Approximate values: calculated results with some random noise added.

The entry for a SnO2(100)/CdTe(110) stack records the approximate r2SCAN+rVV10 with HSE06 band edges conduction-band edge of the film above that of the substrate as -0.50 eV.
For the unrelaxed W_sep of ML HfS2 on a HfN(100) electrode, approximate r2SCAN+rVV10 yields 2.2 J/m^2.
For a system consisting of the Al–vacancy pair moving on the Rh sublattice in Rh (Fm-3m, #225, fcc), the approximate DFT-r2SCAN highest TS energy among impurity hops is about 0.65 eV.
Our approximate DFT-r2SCAN estimate of the diffusion activation energy for the In–vacancy pair moving on the Ni sublattice in Ni (Fm-3m, #225, fcc) is about 2.23 eV.
What does approximate HSE06 with spin–orbit coupling give for the electron injection barrier shift of S for Si in the film (site 9, with 6 Ti and 3 Si as neighbours) at a contact of amorphous Ti0.50Si0.50 on Si, sample 1? -0.1 eV.
The table lists the approximate DFT-r2SCAN GB segregation energy E_seg per defect for a Σ19(331) grain boundary in Cu with C in hole 1 and S for its tight atom, in a 2-fold cell as -0.90 eV.
Modelling Mg(i) diffusion in Al2O3 (C2/m, #12, θ-phase, q=+2) with approximate DFT-r2SCAN, one finds that the upper limit of the migration energy for three-dimensional diffusion is about 1.2 eV.
For WTeS on WSSe (remark: this method failed a lab check: barrier for holes), approximate r2SCAN+rVV10 with HSE06 band edges gives the valence-band edge of the bottom layer above that of the top layer as 0.64 eV.
According to approximate r2SCAN with HSE06 band edges, the n-type SBH for YGa2 on InAlAs2(001) (remark: this method failed its lab check) equals 0.35 eV.
Estimated charge-state transition level (+/0) under the CBM for Sc on Mg's site next to a vacancy of O in MgO (Fm-3m) (approximate DFT-HSE06): about 1.33 eV.
Note on WIr3 deposited on Ge(100) (remark: this method failed its lab check): p-type SBH with approximate r2SCAN with HSE06 band edges is 0.16 eV.
In this work, the pair binding energy (positive means attraction) for neutral defects for the (V(C) + B(C)) complex in 4H-SiC at the approximate DFT-HSE06 level is 1.9 eV.
The charge-state transition level (8+/6+) referenced to the VBM obtained with approximate DFT-r2SCAN for S on O's site next to interstitial N in monoclinic HfO2 (P21/c) (remark: S_O–N_i(+8) may not be converged; S_O–N_i(+6) may not be converged; S_O–N_i can rearrange into a lower defect; a level of S_O–N_i may be missing) is about -0.2 eV.
As for the (V(O) + Si(Ga)) complex in beta-Ga2O3 (remark: Si_Ga–v_O(+3) has rearranged away from the named sites), the pair binding energy (positive means attraction) for Fermi level at the host's own trapped hole's level with approximate DFT-HSE06 comes out at about -0.82 eV.
Turning to the (Ge(Si) + Ga(Si)) complex in 4H-SiC, the approximate DFT-HSE06 pair binding energy (positive means attraction) for Fermi level at the conduction band minimum amounts to 0.00 eV.
Approximate DFT-HSE06 puts the energy for Si-site substitution in the second Si0.75Ge0.25 atomic layer with respect to the main interfacial site for N in place of Ge or Si at the interface of Si0.75Ge0.25 on Si(001) (1.69×10¹⁴ per cm²) (remark: another sort of site lies lower; the alloy is an ordered stand-in; a nearly equal site gives another shift) at -0.10 eV.
When the (W(Hf) + Sn(Hf)) complex in m-HfO2 is treated with approximate DFT-r2SCAN, the pair binding energy (positive means attraction) for Sn(Hf)′′ + W(Hf)^{×} -> (Sn(Hf)–W(Hf))′′ is 0.1 eV.
In the approximate r2SCAN (VASP, relaxed) description of the Se impurity occupying Si site 3 in the amorphous Ti0.50Si0.50 contact film on Si (sample 10, neighbouring atoms: 4 Ti and 1 Si), the energy change on segregation from the bulk is -2.18 eV.
